Task: estimate the ML-DFT (r2SCAN) result for Hf4FeAs (space group C2/m).
Answer: cohesive energy with spin-orbit coupling 5.65 eV/atom

Task: estimate the ML-DFT (r2SCAN) result for Ni24Pd5 (space group I-43m).
Answer: cohesive energy with spin-orbit coupling 4.45 eV/atom

Task: estimate the ML-DFT (r2SCAN) result for Nb3Cu2Pb2 (space group P4/mmm).
Answer: cohesive energy with spin-orbit coupling 4.32 eV/atom

Q: What does ML-DFT (r2SCAN) give for Ca2AgAu3Sn4 (space group P-4m2)?
A: The cohesive energy with spin-orbit coupling is 3.45 eV/atom.

Q: What does ML-DFT (r2SCAN) give for CaScCu2Ga2 (space group P-3m1)?
A: The cohesive energy with spin-orbit coupling is 3.73 eV/atom.

Task: estimate the ML-DFT (r2SCAN) result for SrZnIrO5 (space group C2/c).
Answer: cohesive energy with spin-orbit coupling 4.65 eV/atom

Q: What does ML-DFT (r2SCAN) give for SiRu2 (space group Pnma)?
A: The cohesive energy with spin-orbit coupling is 5.99 eV/atom.

Q: What does ML-DFT (r2SCAN) give for Sr4Pt2Ag (space group R-3m)?
A: The cohesive energy with spin-orbit coupling is 3.50 eV/atom.

Q: What does ML-DFT (r2SCAN) give for PrPtSn (space group F-43m)?
A: The cohesive energy with spin-orbit coupling is 5.06 eV/atom.

Q: What does ML-DFT (r2SCAN) give for Ni2Te2O5Br2 (space group P-4)?
A: The cohesive energy with spin-orbit coupling is 3.66 eV/atom.

Q: What does ML-DFT (r2SCAN) give for Al2Ga4Sn3 (space group C2/m)?
A: The cohesive energy with spin-orbit coupling is 2.88 eV/atom.

Q: What does ML-r2SCAN+rVV10 give for Bi2SnO4 (space group P21/c)?
A: The cohesive energy with spin-orbit coupling is 3.90 eV/atom.